# Predictions of a model fitted to DFT

When Ti6In7Au7 (I41/amd) is calculated with ML-r2SCAN, the shear elastic modulus is 38.9 GPa. We ran ML-PBEsol on Sr2Zn7Ga (P-4m2) and found that its shear elastic modulus is 23.7 GPa.